## Ca$_{6}$Mg$_{2}$Hg$_{2}$GeO$_{12}$ (space group P2$_{1}$/c, no. 14)
ML-r²SCAN shifted to the HSE06 gap results
direct absorption at 589 nm: 0.0 per μm

## Rb$_{2}$ZnBr$_{3}$Cl (space group P2$_{1}$/m, no. 11)
ML-r²SCAN+rVV10 shifted to the HSE06 gap results
direct absorption at 589 nm: 0.0 per μm

## magnesium chromium sulfide Mg$_{5}$CrS$_{6}$ (space group R$\bar{3}$, no. 148)
ML-r²SCAN shifted to the HSE06 gap results
direct absorption at 589 nm: 0.1 per μm

## InTi2(PO4)3 (space group C2/c)
ML-r²SCAN+U shifted to the HSE06 gap results
direct absorption at 589 nm: 0.0 per μm

## Ba9Al2B4S18 (space group C2/c)
ML-r²SCAN+rVV10 shifted to the HSE06 gap results
direct absorption at 589 nm: 0.0 per μm

## BaPtTeSe$_{3}$ (space group P2$_{1}$/m, no. 11)
ML-r²SCAN+rVV10 shifted to the HSE06 gap results
direct absorption at 589 nm: 26.0 per μm

## C$_{11}$H$_{9}$ClBr$_{4}$O$_{4}$ (space group P$\bar{1}$, no. 2)
ML-r²SCAN+rVV10 shifted to the HSE06 gap results
direct absorption at 589 nm: 0.0 per μm

## cesium zirconium technetium fluoride Cs$_{2}$Zr$_{2}$TcF$_{15}$ (space group P4$_{2}$/m, no. 84)
ML-r²SCAN shifted to the HSE06 gap results
direct absorption at 589 nm: 0.0 per μm